Rough figures, taken from calculations and perturbed at random

{"compound": "α-Al2O3", "system": "Ge-on-Al substitution and the O vacancy side by side", "method": "approximate HSE06", "remark": "Ge_Al–v_O can rearrange into a lower defect", "thermodynamic +1/0 level above the valence band [eV]": 5.81}
{"compound": "wurtzite GaN", "space_group": "P63mc", "system": "nearest-neighbor pair of Sn on the Ga site and Li in place of one Ga atom", "method": "approximate HSE06", "binding energy (positive if they attract) (between neutral defects) [eV]": 3.3}
{"compound": "monoclinic HfO2", "system": "extra O atom between lattice sites as a nearest neighbour of a single S atom replacing O", "method": "approximate HSE06", "remark": "S_O–O_i(+6) has rearranged away from the named sites; S_O–O_i(+6) may not be converged; the host may rearrange around S_O(+6); S_O(+6) may not be converged", "reaction energy gain for S_O(+6) + O_i(0) → S_O–O_i(+6) [eV]": 3.23}
{"compound": "bixbyite In2O3", "space_group": "Ia-3", "system": "nearest-neighbour pair of Zr on the In sublattice and Al at a site normally held by In", "method": "approximate HSE06", "stabilization energy of the pair in Al_In(0) + Zr_In(+1) → Al_In–Zr_In(+1) [eV]": 0.07}